Estimates, from a fitted model

Furthermore, LiLuW$_2$O$_8$ exhibits an ML-estimated thermal conductivity of 2.5 W/m·K.

Furthermore, ZnHg$_2$Se$_3$ exhibits an ML-estimated thermal conductivity of 0.60 W/m·K.